These calculated values have been blurred a little, so none is exact

* monoclinic HfO2 in P21/c, Y_Hf substitutional defect in the first coordination shell of the Li_i defect: approximate HSE06 (remark: some electrons of Y_Hf–Li_i(-2) may be the host's own) ε(0/-2) − E_V 6.37 eV